Machine-learning estimates, not calculations

[estimated r²SCAN+rVV10] B-terminated aluminium diboride-structured TaB2(0001)/Ru(0001) interface (remark: this method has passed no lab check, and failed one on pairs that react): ideal work of separation = 4.64 J m⁻²
[estimated r²SCAN+rVV10] Sc2Te3(001) (Fddd) with a Cu2HgSiTe4(110) (I-42m) overlayer: ideal work of separation = 0.66 J m⁻²